| Compound | Symmetry | Method | Estimated energy gap [eV] |
|---|---|---|---|
| Sc3Nb3TaN8 | R-3m | ML-HSE06 | 0.00 |
| Na3AlZn9P2S15 | P21 | ML-HSE06 | 3.06 |
| KSn2Br5 | I4/mcm | ML-HSE06 with spin-orbit coupling | 2.87 |
| Sr9As2S6 | Cmcm | ML-HSE06 | 1.41 |
| PdN2Se | Cmcm | ML-HSE06 | 0.64 |
| Sr2ZnMoN4 | Pmmn | ML-HSE06 | 2.44 |
| Fe3Sc7O13F | R3c | ML-HSE06 | 3.07 |
| LiGeAsS | Pca21 | ML-DD-r2SCANH with spin-orbit coupling | 2.56 |
| KAgPuTe3 | Cmcm | ML-HSE06 | 0.23 |
| CaHf5O11 | Cmcm | ML-HSE06 | 5.84 |
| Sn12TeSe23 | R3 | ML-HSE06+D3 | 0.82 |
| Rb5Co3F14 | P21/c | ML-HSE06 | 4.01 |
| AgSb2SeS3 | R-3m | ML-HSE06 | 0.00 |
| Al5CuH4C2N4 | P-1 | ML-HSE06 | 3.17 |
| Ti3V3Te3Se3SCl | P4mm | ML-HSE06 | 0.05 |
| Fe2(VO4)3 | R-3c | ML-HSE06 | 0.05 |
| MnIn2Se3S | P1 | ML-HSE06 with spin-orbit coupling | 2.09 |
| NpO(SO4) | C2/c | ML-DD-r2SCANH with spin-orbit coupling | 4.16 |
| Be4HgS5 | R-3m | ML-HSE06 | 1.95 |
| BiCrOS2 | C2/m | ML-HSE06 | 1.43 |
| ThSc2VAg2O6 | Amm2 | ML-HSE06 | 0.13 |
| TiSn2O6 | P42/mnm | ML-GW (G0W0 from r2SCAN) | 3.95 |
| HgGe2SbTe6 | R3 | ML-HSE06 | 0.18 |
| chromium trioxide | Pc | ML-GW (G0W0 from r2SCAN) | 3.81 |